Estimated by a model fitted to DFT

{"compound": "LiGa (111) [Fd-3m] on HoMg (100) [Pm-3m]", "method": "ML-estimated r2SCAN+rVV10", "ideal work of separation (W_sep) [J/m^2]": 1.71}
{"compound": "Fd-3m LuIr2(111) on Fm-3m Al(111)", "method": "ML-estimated r2SCAN+rVV10", "ideal work of separation (W_sep) [J/m^2]": 4.12}